Formula; Space group; Theory; Im ε_inter at ħω = 2 eV
V2IrGa3; P21/c; ML-r²SCAN; 22.3
AgRh6Sb4; P21; ML-r²SCAN; 20.9